AgBeGaTe3 (space group #14) by ML-HSE06+D3 → estimated band gap 1.5 eV
Sc2Nb3Re15Te27 (space group #2) by ML-HSE → estimated band gap 0.9 eV
V7H12As2O2 (space group #2) by ML-HSE → estimated band gap 0.4 eV
Fr2MgH4 (space group #139) by ML-GW (G0W0@r2SCAN) → estimated band gap 4.8 eV
Si4H4Br2O2 (space group #61) by ML-HSE → estimated band gap 4.3 eV
Zr2AsS (space group #160) by ML-HSE → estimated band gap 0.0 eV
C16H12O3 (space group P21) by ML-HSE → estimated band gap 3.4 eV
Sr4Pd3Br2 (space group #11) by ML-HSE → estimated band gap 0.0 eV